Machine-learning estimates, not calculations

According to ML-estimated r²SCAN+rVV10, R3c BiAlO3 (11-20)/Pnma CaTiO3 (001) has a work of separation of 2.75 J/m².
According to ML-estimated r²SCAN+rVV10, Fm-3m Co2MnGe (111)/P6_3/mmc TiSe (10-10) has a work of separation of 2.82 J/m².
According to ML-estimated r²SCAN+rVV10, I41/amd Sn(110) on R-3m Bi4Te3(10-11) (remark: this method failed a lab check: work of separation) has a work of separation of 0.73 J/m².
According to ML-estimated r²SCAN+rVV10, the Sr (001)/Y2SiO5 (001) interface (remark: this method failed a lab check: a work of adhesion's change between two substrates) has a work of separation of 1.02 J/m².